Crystal	Functional	Remark	Young's modulus [GPa]
melt-quenched amorphous Co–Si (42 at.% Co and 58 at.% Si, 2.426 g/cc)	ML-r2SCAN+rVV10	a learned potential made the glass	179
melt-quenched amorphous Zn0.42In0.32Ge0.26Ox	ML-r2SCAN+rVV10	a learned potential made the glass	91
melt-quenched amorphous Ta0.7Sc0.3Ox	ML-r2SCAN+rVV10	a learned potential made the glass	103
amorphous Bi68Se14S18	ML-r2SCAN+rVV10	a learned potential made the glass	27